KTiO<sub>10</sub>Ta<sub>3</sub> in P2<sub>1</sub>, no. 4
functional: ML-r2SCAN+rVV10
remark: without LO-TO splitting
highest optical phonon frequency at Γ: 972 cm-1

UMg<sub>2</sub>K<sub>3</sub>S<sub>6</sub> in C2/m, no. 12
functional: ML-DFT (r2SCAN)
remark: without LO-TO splitting
highest optical phonon frequency at Γ: 338 cm-1

Sr2Y18Al2Ga3Co8 in Cmcm
functional: ML-DFT (r2SCAN)
remark: without LO-TO splitting
highest optical phonon frequency at Γ: 243 cm-1

ZrGe<sub>7</sub>O<sub>16</sub> in Immm, no. 71
functional: ML-hybrid DFT (HSE06)
remark: without LO-TO splitting
highest optical phonon frequency at Γ: 870 cm-1

Zn<sub>6</sub>GeSb<sub>3</sub>Ir<sub>2</sub> in Cmc2<sub>1</sub>, no. 36
functional: ML-DFT (r2SCAN)
remark: without LO-TO splitting
highest optical phonon frequency at Γ: 243 cm-1

CeVP<sub>5</sub>WO<sub>19</sub> in P2<sub>1</sub>2<sub>1</sub>2<sub>1</sub>, no. 19
functional: ML-r2SCAN+U
remark: without LO-TO splitting
highest optical phonon frequency at Γ: 1270 cm-1

Na6Sc3AgO8 in Pca21
functional: ML-DFT (r2SCAN)
remark: without LO-TO splitting
highest optical phonon frequency at Γ: 643 cm-1

Rh<sub>3</sub>In<sub>2</sub>AlS<sub>9</sub> in P-1, no. 2
functional: ML-r2SCAN+rVV10
remark: without LO-TO splitting
highest optical phonon frequency at Γ: 436 cm-1

Ti<sub>2</sub>CsAs<sub>2</sub>O in I4/mcm, no. 140
functional: ML-DFT (r2SCAN)
remark: without LO-TO splitting
highest optical phonon frequency at Γ: 555 cm-1

Co<sub>2</sub>CdO<sub>3</sub> in Cc, no. 9
functional: ML-B3LYP
remark: without LO-TO splitting
highest optical phonon frequency at Γ: 571 cm-1

Ca<sub>2</sub>BaS<sub>3</sub> in P-3m1, no. 164
functional: ML-r2SCAN+rVV10
remark: without LO-TO splitting
highest optical phonon frequency at Γ: 305 cm-1

VBi<sub>2</sub>LiO<sub>6</sub> in P-1, no. 2
functional: ML-DFT (r2SCAN)
remark: without LO-TO splitting
highest optical phonon frequency at Γ: 887 cm-1

Cd<sub>3</sub>TeS<sub>2</sub> in Fdd2, no. 43
functional: ML-r2SCAN+rVV10
remark: without LO-TO splitting
highest optical phonon frequency at Γ: 286 cm-1

V<sub>3</sub>Te<sub>5</sub> in P1, no. 1
functional: ML-r2SCAN+U
remark: without LO-TO splitting
highest optical phonon frequency at Γ: 265 cm-1

AlMgLi<sub>5</sub>Si in R3m, no. 160
functional: ML-DFT (r2SCAN)
remark: without LO-TO splitting
highest optical phonon frequency at Γ: 470 cm-1

Ge<sub>3</sub>Se<sub>2</sub>S<sub>4</sub> in P3m1, no. 156
functional: ML-r2SCAN+rVV10
remark: without LO-TO splitting
highest optical phonon frequency at Γ: 398 cm-1

LaAsSe3 in Pna21
functional: ML-DFT (r2SCAN)
remark: without LO-TO splitting
highest optical phonon frequency at Γ: 242 cm-1

GeSi<sub>2</sub>S<sub>6</sub> in I-42d, no. 122
functional: ML-r2SCAN+rVV10
remark: without LO-TO splitting
highest optical phonon frequency at Γ: 565 cm-1

Mg5MnS6 in C2/m
functional: ML-r2SCAN+rVV10
remark: without LO-TO splitting
highest optical phonon frequency at Γ: 351 cm-1

Cs15Sr4SiAg3P10 in P-1
functional: ML-r2SCAN+rVV10
remark: without LO-TO splitting
highest optical phonon frequency at Γ: 379 cm-1

SrGeAs<sub>2</sub> in Pna2<sub>1</sub>, no. 33
functional: ML-r2SCANh
remark: without LO-TO splitting
highest optical phonon frequency at Γ: 280 cm-1

Bi<sub>7</sub>CoIn<sub>14</sub>Sc<sub>7</sub>O<sub>44</sub> in P-1, no. 2
functional: ML-r2SCAN+U
remark: without LO-TO splitting
highest optical phonon frequency at Γ: 674 cm-1

Ba9Sc2Bi7P in Cc
functional: ML-r2SCAN+rVV10
remark: without LO-TO splitting
highest optical phonon frequency at Γ: 294 cm-1

Tm2O3 in Ia-3
functional: ML-DFT (r2SCAN)
remark: without LO-TO splitting
highest optical phonon frequency at Γ: 610 cm-1

UAgI<sub>2</sub> in C2/m, no. 12
functional: ML-HSEsol
remark: without LO-TO splitting
highest optical phonon frequency at Γ: 152 cm-1

Ba3SrN2F2 in Cm
functional: ML-DFT (r2SCAN)
remark: without LO-TO splitting
highest optical phonon frequency at Γ: 403 cm-1

Mg<sub>3</sub>NiB<sub>8</sub>Au<sub>3</sub> in Cmmm, no. 65
functional: ML-DFT (r2SCAN)
remark: without LO-TO splitting
highest optical phonon frequency at Γ: 1036 cm-1

Cu<sub>5</sub>Sr<sub>10</sub>S<sub>10</sub>Br<sub>6</sub>Cl<sub>4</sub> in P1, no. 1
functional: ML-r2SCAN+rVV10
remark: without LO-TO splitting
highest optical phonon frequency at Γ: 347 cm-1

SrHf(PO4)2 in C2/m
functional: ML-DFT (r2SCAN)
remark: without LO-TO splitting
highest optical phonon frequency at Γ: 1198 cm-1

TaSn<sub>2</sub>O<sub>6</sub> in P2/c, no. 13
functional: ML-DFT (r2SCAN)
remark: without LO-TO splitting
highest optical phonon frequency at Γ: 824 cm-1

Zn<sub>3</sub>BeH<sub>2</sub>N<sub>2</sub> in P-1, no. 2
functional: ML-DFT (r2SCAN)
remark: without LO-TO splitting
highest optical phonon frequency at Γ: 2070 cm-1

CaMn(CO3)2 in P-3
functional: ML-r2SCAN+U
remark: without LO-TO splitting
highest optical phonon frequency at Γ: 1433 cm-1